Surrogate-model predictions

{"compound": "ferroelectric orthorhombic hafnium oxide", "system": "pair made of a substitutional Nb impurity at the Hf site and a substitutional N impurity at the O site (Nb_Hf–N_O)", "method": "ML-predicted HSE", "binding energy (positive if they attract) (between neutral defects) [eV]": 2.62}